Estimated by a model fitted to DFT

| Crystal | Theory | Remark | Work of separation [J/m²] |
|---|---|---|---|
| Pm-3m ErMg(100) on I4/mmm NbGa3(112) | ML-r2SCAN+rVV10 | - | 2.9 |
| Fm$\bar{3}$m Al(110)/Fm$\bar{3}$m Pd(100) | ML-r2SCAN+rVV10 | - | 4.95 |
| La(111)/BeO(11$\bar{2}$0) (wurtzite structure) interface | ML-r2SCAN+rVV10 | this method failed a lab check: a work of adhesion's change between two substrates | 1.02 |
| Pm$\bar{3}$m AuZn(100)/Fdd2 Sr$_{3}$P$_{4}$(110) | ML-r2SCAN+rVV10 | this method failed a lab check: work of separation | 1.39 |
| R$\bar{3}$m PdCoO$_{2}$(01$\bar{1}$2)/Fm$\bar{3}$m GeTe(100) | ML-r2SCAN+rVV10 | this method failed a lab check: work of separation | 1.08 |
| P63/mmc Er(0001) on Pnma Sr2Si(100) | ML-r2SCAN+rVV10 | this method failed a lab check: work of separation | 1.26 |
| Fm$\bar{3}$m Ag(110)/P2/c ZnWO$_{4}$(010) | ML-r2SCAN+rVV10 | this method failed a lab check: work of separation | 0.68 |
| R$\bar{3}$m Ti$_{5}$Al$_{2}$C$_{3}$(0001)/C2/m MnPS$_{3}$(001) | ML-r2SCAN+rVV10 | this method failed a lab check: work of separation | 3.37 |
| Pm$\bar{3}$m MgAg(110)/Pm$\bar{3}$m ThTe(111) | ML-r2SCAN+rVV10 | - | 1.6 |
| Pm$\bar{3}$m CoAl(110)/Pm$\bar{3}$m PrCd(111) | ML-r2SCAN+rVV10 | - | 2.46 |
| Imma NiFe$_{2}$O$_{4}$(100) [spinel (110)]/P$\bar{4}$m2 InGaP$_{2}$(100) [zincblende (110)] | ML-r2SCAN+rVV10 | - | 1.54 |
| F$\bar{4}$3m CuCl(110)/Pn$\bar{3}$m Ag$_{2}$O(110) | ML-r2SCAN+rVV10 | - | 0.65 |
| Fm$\bar{3}$m CoSi$_{2}$(111)/F$\bar{4}$3m GaN(110) | ML-r2SCAN+rVV10 | this method failed a lab check: work of separation | 2.64 |
| P6$_{3}$/mmc Sr(0001)/Pmmn Cu$_{3}$Al(001) | ML-r2SCAN+rVV10 | - | 1.96 |
| F$\bar{4}$3m CuBr(110)/Pn$\bar{3}$m Ag$_{2}$O(110) | ML-r2SCAN+rVV10 | - | 0.62 |
| F$\bar{4}$3m InP(100)/Im$\bar{3}$ IrAs$_{3}$(100) | ML-r2SCAN+rVV10 | - | 1.93 |
| Fm$\bar{3}$m LaMg$_{3}$(111)/P6$_{3}$/mmc Cr$_{2}$AlC(0001) | ML-r2SCAN+rVV10 | - | 2.98 |
| Pnnm Pd$_{2}$B(010)/I4/mmm TiH$_{2}$(101) | ML-r2SCAN+rVV10 | - | 2.17 |
| P6/mmm BaAg$_{5}$(11$\bar{2}$1)/Fm$\bar{3}$m DyH$_{2}$(111) | ML-r2SCAN+rVV10 | - | 1.41 |
| P$\bar{6}$m2 TaN(11$\bar{2}$0)/P$\bar{4}$m2 InGaAs$_{2}$(112) [zincblende (110)] | ML-r2SCAN+rVV10 | this method failed a lab check: work of separation | 1.86 |
| I4$_{1}$md NbAs(103)/Pm$\bar{3}$m YbHg(100) | ML-r2SCAN+rVV10 | - | 2.32 |
| P$\bar{4}$2$_{1}$c Pd$_{4}$S(110)/Pbam Ru$_{5}$Si$_{3}$(010) | ML-r2SCAN+rVV10 | - | 3.68 |
| I4/mmm TiAl3(101) on Fm-3m SnTe(111) | ML-r2SCAN+rVV10 | this method failed a lab check: work of separation | 1.51 |
| Pnma PtSi(101) on Pnma BaCu2Se2(101) | ML-r2SCAN+rVV10 | this method failed a lab check: work of separation | 1.5 |
| Pm$\bar{3}$m FeNi$_{3}$(111)/Fm$\bar{3}$m Rb$_{2}$S(111) | ML-r2SCAN+rVV10 | this method failed a lab check: work of separation | 0.4 |
| Fm-3m Pt(100) on P63/mmc Cd(0001) | ML-r2SCAN+rVV10 | - | 3.37 |
| Pm-3m NbIr3(100) on C2/m CuAl(10-1) | ML-r2SCAN+rVV10 | - | 5.36 |
| Immm Rb$_{2}$PtS$_{2}$(011)/R$\bar{3}$m NaLuS$_{2}$(10$\bar{1}$4) | ML-r2SCAN+rVV10 | - | 0.38 |
| Fm$\bar{3}$m YH$_{2}$(110)/P$\bar{6}$2m TaN(10$\bar{1}$1) | ML-r2SCAN+rVV10 | - | 2.14 |
| Pm$\bar{3}$m CuAu$_{3}$(110)/Pbam Y$_{4}$C$_{5}$(100) | ML-r2SCAN+rVV10 | - | 2.25 |
| P6$_{3}$/mmc RhTe(10$\bar{1}$1)/Ibam V$_{6}$Si$_{5}$(010) | ML-r2SCAN+rVV10 | - | 3.32 |
| R-3m NaScO2(10-14) on Pnma SrIn2O4(001) | ML-r2SCAN+rVV10 | - | 1.28 |